Estimated by a model fitted to DFT

With ML-predicted HSE06, we obtain for an interstitial Be atom as a nearest neighbour of C at an interstitial site in monoclinic ZrO2 a binding energy for Be_i(0) + C_i(-2) → Be_i–C_i(-2) of 1.23 eV.

With estimated HSE06, we obtain for the Al-on-Ga substitution adjacent to Ti occupying one Ga site in wurtzite GaN (P63mc) a binding energy (positive if they attract) (Al_Ga(0) + Ti_Ga(+1) → Al_Ga–Ti_Ga(+1)) of 0.01 eV.

Calculations on one N atom in place of a host O atom immediately neighbouring the K_i defect in B4 ZnO with ML-estimated HSE06 yield an energy gain upon N_O(-1) + K_i(+1) → N_O–K_i(0) of 0.68 eV.

With estimated HSE06, we obtain for the Fe_Zn-Ta_Zn complex in InGaZnO4 (P2/m) (an ordered alloy) an energy gain upon Fe_Zn(+1) + Ta_Zn(+3) → Fe_Zn–Ta_Zn(+4) of -0.8 eV.

Calculations on Ge on Ga's site next to Sn on In's site in CuAu-type InGaAs2 (an ordered alloy) with ML-predicted HSE06 yield a binding energy associated with Ge_Ga(+1) + Sn_In(+1) → Ge_Ga–Sn_In(+2) of -0.28 eV.

Calculations on Cu on La's site next to S on O's site in hexagonal La2O3 with surrogate HSE06 yield a defect-pair binding energy for Cu_La(0) + S_O(+2) → Cu_La–S_O(+2) of 3.17 eV.

Calculations on Hf occupying one Al site with one Sn atom in place of a host Al atom as its nearest neighbour in α-Al2O3 with surrogate HSE06 yield a pair binding energy at total charge -1 of 1.24 eV.

Calculations on a complex of chlorine substituting for oxygen and tellurium on the oxygen site in bixbyite In2O3 (Ia-3) with estimated HSE06 yield an equilibrium binding energy at the host's own trapped hole's level of -1.33 eV.

With ML-estimated HSE06, we obtain for Br replacing an As atom next to N replacing an As atom in zinc-blende GaAs an energy gain upon Br_As(0) + N_As(0) → Br_As–N_As(0) of 0.3 eV.

With estimated HSE06, we obtain for the H_i-Ni_i pair in monoclinic HfO2 (P21/c) a binding energy (positive if they attract) (H_i(+1) + Ni_i(+2) → H_i–Ni_i(+3)) of -0.29 eV.

With ML-estimated HSE06, we obtain for Bi on C's site next to interstitial Ni in 4H-SiC a pair binding energy at total charge +2 of -0.04 eV.

Calculations on C on the Te sublattice next to the Ti-on-Cd substitution in zinc-blende CdTe (F-43m) with estimated HSE06 yield a complex binding energy for total charge -1 of 0.89 eV.

Calculations on a complex of a selenium-on-germanium substitution and a vanadium-on-silicon substitution in zinc-blende SiGe (F4̄3m) (an ordered alloy) with surrogate HSE06 yield a pair binding energy for (Se_Ge–vanadium_Si)′ formed from Se_Ge× + vanadium_Si′ (positive = bound) of 0.91 eV.

With ML-HSE06, we obtain for the Lu_Y-Sr_Y complex in C-type Y2O3 a fixed-charge binding energy (q = -1) of 0.06 eV.

Calculations on O on N's site next to interstitial Be in cubic BN with ML-estimated HSE06 yield a defect-pair binding energy for O_N(-1) + Be_i(0) → O_N–Be_i(-1) of 1.6 eV.

Calculations on the B_C-Na_i pair in C (Fd-3m) with estimated HSE06 yield a complex binding energy, B_C(-1) + Na_i(+1) → B_C–Na_i(0) of 1.25 eV.

Calculations on the I_O-Si_O complex in HfZrO4 (Pc) (an ordered alloy) with ML-estimated HSE06 yield a binding energy (positive if they attract) (I_O(+1) + Si_O(+2) → I_O–Si_O(+3)) of 0.78 eV.

With surrogate HSE06, we obtain for Y occupying one Ga site next to H at an interstitial site in beta-Ga2O3 a binding energy (positive if they attract) (Y_Ga(0) + H_i(+1) → Y_Ga–H_i(+1)) of 0.13 eV.

With ML-estimated HSE06, we obtain for Y on Si's site next to a vacancy of Si in α-quartz SiO2 a binding energy (positive if they attract) (Fermi level at the conduction band's bottom) of -0.88 eV.

Calculations on Si replacing a Ge atom next to Ti replacing a Ge atom in germanium with surrogate HSE06 yield a pair binding energy at total charge 0 of -0.01 eV.

With ML-estimated HSE06, we obtain for the 1NN complex of Fe substituting for Al with the W_Al substitutional defect in wurtzite AlN a binding energy for E_F pinned at the conduction band's bottom of -0.05 eV.

With estimated HSE06, we obtain for substitutional Ge on the Si site adjacent to a single Sr atom replacing Si in diamond cubic Si (Fd-3m) a binding energy of the +2 complex of 0.28 eV.

Calculations on the Be interstitial as a nearest neighbour of P substituting for In in zinc-blende InP with ML-predicted HSE06 yield a binding energy (positive if they attract) (between neutral defects) of 1.61 eV.

With ML-predicted HSE06, we obtain for Nb substituting for Ca beside In on the Ca site in CaF2 (Fm-3m) a complex binding energy, In_Ca(+1) + Nb_Ca(+2) → In_Ca–Nb_Ca(+3) of -0.48 eV.